# Surrogate-model predictions for known or invented materials (not simulated directly)

an ML model of a dielectric-dependent hybrid+SOC predicts that the Pb0.5Ca0.5SnO3–YInO3 heterointerface, (001) orientation, at the in-plane lattice constant of SrTiO3 (remark: this method failed a lab check) has a valence-band offset (first layer minus the second layer) of 0.64 eV.
an ML model of a dielectric-dependent hybrid+SOC gives BaZr0.5Ti0.5O3/Ba0.5Sr0.5Zr0.75Sn0.25O3 on La0.5Bi0.5In0.5Y0.5O3(001) (remark: this method failed a lab check) a valence-band offset (first layer minus the second layer) of 0.47 eV.
an ML model of a dielectric-dependent hybrid+SOC predicts that the Na0.5K0.5TaO3–Ag0.5Na0.5SbO3 heterointerface, (001) orientation, at the in-plane lattice constant of SrSnO3 (remark: this method failed a lab check) has a valence-band offset (first layer minus the second layer) of -0.65 eV.
an ML model of a dielectric-dependent hybrid+SOC gives β-Al1.25Ga0.75O3/β-In0.5Ga1.5O3 on β-Al1.25Ga0.75O3(001) (remark: this method failed a lab check) a valence-band offset (first layer minus the second layer) of -0.44 eV.
an ML model of a dielectric-dependent hybrid+SOC gives the BaTiO3–Pb0.5Ba0.5TiO3 heterointerface, (001) orientation, at the in-plane lattice constant of KTa0.75Nb0.25O3 (remark: this method failed a lab check) a valence-band offset (first layer minus the second layer) of -0.59 eV.
an ML model of a dielectric-dependent hybrid+SOC gives the Ca0.5Sr0.5SnO3–PbTiO3 heterointerface, (001) orientation, at the in-plane lattice constant of KTa0.75Nb0.25O3 (remark: this method failed a lab check) a valence-band offset (first layer minus the second layer) of -1.87 eV.
an ML model of a dielectric-dependent hybrid+SOC predicts that the YScO3–SrGeO3 heterointerface, (001) orientation, at the in-plane lattice constant of K0.5Ag0.5NbO3 (remark: this method failed a lab check) has a valence-band offset (first layer minus the second layer) of -0.06 eV.
an ML model of a dielectric-dependent hybrid+SOC gives K0.5Ag0.5NbO3/KTaO3 on KNbO3(001) (remark: this method failed a lab check) a valence-band offset (first layer minus the second layer) of 0.46 eV.
an ML model of a dielectric-dependent hybrid+SOC gives Ba0.5Pb0.5TiO3/LaGa0.25Sc0.75O3 on KTa0.5Sb0.5O3(001) (remark: this method failed a lab check) a valence-band offset (first layer minus the second layer) of 0.82 eV.
an ML model of a dielectric-dependent hybrid+SOC gives the SrGe0.25Sn0.75O3–PbZrO3 heterointerface, (001) orientation, at the in-plane lattice constant of Ba0.5Pb0.5TiO3 (remark: this method failed a lab check) a valence-band offset (first layer minus the second layer) of -1.37 eV.
an ML model of a dielectric-dependent hybrid+SOC gives the CaSnO3–NaSb0.75Ta0.25O3 heterointerface, (001) orientation, at the in-plane lattice constant of La0.5Y0.5ScO3 (remark: this method failed a lab check) a valence-band offset (first layer minus the second layer) of -0.21 eV.
an ML model of a dielectric-dependent hybrid+SOC gives the BaSnO3–BaSn0.25Hf0.75O3 heterointerface, (001) orientation, at the in-plane lattice constant of BaZr0.5Sn0.5O3 (remark: this method failed a lab check) a valence-band offset (first layer minus the second layer) of -0.05 eV.
an ML model of a dielectric-dependent hybrid+SOC gives the PbZrO3–Pb0.5Sr0.5SnO3 heterointerface, (001) orientation, at the in-plane lattice constant of Ca0.5Pb0.5ZrO3 (remark: this method failed a lab check) a valence-band offset (first layer minus the second layer) of 0.40 eV.
an ML model of a dielectric-dependent hybrid+SOC gives the PbGe0.75Ti0.25O3–NaSb0.5Ta0.5O3 heterointerface, (001) orientation, at the in-plane lattice constant of BaHf0.5Sn0.5O3 (remark: this method failed a lab check) a valence-band offset (first layer minus the second layer) of 1.08 eV.
an ML model of a dielectric-dependent hybrid+SOC gives LaGaO3/La0.5Bi0.5ScO3 on BaSn0.5Ti0.5O3(001) (remark: this method failed a lab check) a valence-band offset (first layer minus the second layer) of -0.70 eV.
an ML model of a dielectric-dependent hybrid+SOC predicts that the β-Ga0.75Al1.25O3–β-Al0.25In0.25Ga1.5O3 heterointerface, (001) orientation, at the in-plane lattice constant of β-In0.5Ga1.5O3 (remark: this method failed a lab check) has a valence-band offset (first layer minus the second layer) of -0.15 eV.
an ML model of a dielectric-dependent hybrid+SOC predicts that the Ba0.5Ca0.5Zr0.5Hf0.5O3–SrSnO3 heterointerface, (001) orientation, at the in-plane lattice constant of BaTiO3 (remark: this method failed a lab check) has a valence-band offset (first layer minus the second layer) of 0.24 eV.
an ML model of a dielectric-dependent hybrid+SOC gives the LaY0.75Al0.25O3–BiLuO3 heterointerface, (001) orientation, at the in-plane lattice constant of KTaO3 (remark: this method failed a lab check) a valence-band offset (first layer minus the second layer) of -1.00 eV.
an ML model of a dielectric-dependent hybrid+SOC predicts that the SrZrO3–BaSnO3 heterointerface, (001) orientation, at the in-plane lattice constant of LaScO3 (remark: this method failed a lab check) has a valence-band offset (first layer minus the second layer) of 0.06 eV.
an ML model of a dielectric-dependent hybrid+SOC gives the BaTiO3–BiGaO3 heterointerface, (001) orientation, at the in-plane lattice constant of SrSnO3 (remark: this method failed a lab check) a valence-band offset (first layer minus the second layer) of -0.60 eV.
an ML model of a dielectric-dependent hybrid+SOC gives the BaSnO3–La0.5Bi0.5In0.5Y0.5O3 heterointerface, (001) orientation, at the in-plane lattice constant of La0.5Bi0.5In0.5Y0.5O3 (remark: this method failed a lab check) a valence-band offset (first layer minus the second layer) of -1.19 eV.
an ML model of a dielectric-dependent hybrid+SOC predicts that PbTiO3/SrZr0.25Ge0.75O3 on KSbO3(001) (remark: this method failed a lab check) has a valence-band offset (first layer minus the second layer) of 1.17 eV.
an ML model of a dielectric-dependent hybrid+SOC predicts that the β-Al0.75In0.5Ga0.75O3–β-Ga1.5Al0.5O3 heterointerface, (010) orientation, at the in-plane lattice constant of β-Al0.5Ga1.5O3 (remark: this method failed a lab check) has a valence-band offset (first layer minus the second layer) of 0.02 eV.
an ML model of a dielectric-dependent hybrid+SOC gives β-Al1.25In0.25Ga0.5O3/β-Al0.5In0.25Ga1.25O3 on β-Al1.25In0.25Ga0.5S3(−201) (remark: this method failed a lab check) a valence-band offset (first layer minus the second layer) of -0.28 eV.